crystal & theory & remark & result \\
\hline
Fm-3m NaF(100) on I-42d CuAlSe2(110) & ML-r²SCAN+rVV10 with HSE06 band edges & - & band offset VBM(NaF) − VBM(CuAlSe2) -4.62 eV \\
monoclinic BiScO3 (010) with a rhombohedral MgAl2Se4 (0001) overlayer & ML-r²SCAN+rVV10 with HSE06 band edges & - & band offset VBM(MgAl2Se4) − VBM(BiScO3) 1.49 eV \\
orthorhombic Ca2Ge (001) with a rhombohedral KErTe2 (10-14) overlayer & ML-r²SCAN+rVV10 with HSE06 band edges & 4f levels left out & band offset VBM(KErTe2) − VBM(Ca2Ge) -1.51 eV \\
trigonal Sm2O2Se (01-11) with a tetragonal KAlF4 (001) overlayer & ML-r²SCAN+rVV10 with HSE06 band edges & 4f levels left out & band offset VBM(KAlF4) − VBM(Sm2O2Se) -3.13 eV \\
rhombohedral YOF (0001) with a cubic K2SiF6 (111) overlayer & ML-r²SCAN+rVV10 with HSE06 band edges & - & band offset VBM(K2SiF6) − VBM(YOF) -2.80 eV \\
I-42d CuAlS2(101) on P42/mnm CoF2(100) & ML-r²SCAN+rVV10 with HSE06 band edges & - & band offset VBM(CuAlS2) − VBM(CoF2) 2.09 eV \\
rhombohedral InF3 (10-14) with an orthorhombic ThS2 (011) overlayer & ML-r²SCAN+rVV10 with HSE06 band edges & - & band offset VBM(ThS2) − VBM(InF3) 4.69 eV \\
tetragonal BaHBr (001) with a cubic NaI (110) overlayer & ML-r²SCAN+rVV10 with HSE06 band edges & - & band offset VBM(NaI) − VBM(BaHBr) -0.14 eV \\
orthorhombic GeSe (100) with a rhombohedral B6P (01-12) overlayer & ML-r²SCAN+rVV10 with HSE06 band edges & - & band offset VBM(B6P) − VBM(GeSe) -0.96 eV \\
cubic ScPtSb (110) with a hexagonal K3Sb (10-10) overlayer, fit 2 & ML-r²SCAN+rVV10 with HSE06 band edges & - & band offset VBM(K3Sb) − VBM(ScPtSb) -0.91 eV \\
rhombohedral Ga2O3 (0001) with a hexagonal InGaO3 (0001) overlayer & ML-r²SCAN+rVV10 with HSE06 band edges & - & band offset VBM(InGaO3) − VBM(Ga2O3) -0.55 eV \\
P-6m2 GaSe(0001) on Fm-3m LuN(100) & ML-r²SCAN+rVV10 with HSE06 band edges & - & band offset VBM(GaSe) − VBM(LuN) -1.26 eV \\